According to ML-hybrid DFT (HSE06), InZr3N5 (space group #63) has an electronic permittivity of 8.7. At the ML-DFT (r2SCAN) level, Pd3Ta/a-SiO2 (remark: a learned potential made the glass) shows a unrelaxed work of separation of 0.49 J/m². At the ML-r2SCAN+U level, a neutral O-site vacancy in MnSb2O4 (space group #135) (O-rich limit) shows a defect formation energy of 3.86 eV. At the ML-DFT (r2SCAN) level, amorphous Si54Al44Y2 oxynitride with 18% N (remark: a learned potential made the glass) shows a static dielectric constant of 6.80. According to an ML model of a dielectric-dependent hybrid with spin–orbit coupling, the La0.5Bi0.5LuO3/Ba0.5Sr0.5TiO3 interface (substrate: PbTiO3(001)) (remark: this method failed a lab check) has a hole barrier from the first layer into the second of 0.88 eV. At the ML-r2SCAN+rVV10 with HSE06 band edges level, orthorhombic Te2SO7 (010)/hexagonal MoSe2 (0001) shows a valence offset (film less substrate) of -4.06 eV. According to ML-r2SCAN+rVV10, 1L-PtTe2/Os (0001) has a unrelaxed work of separation of 1.83 J/m². At the ML-DFT (r2SCAN) level, the (310) face of Ta4CN4 (space group #87) shows a work function of 3.26 eV.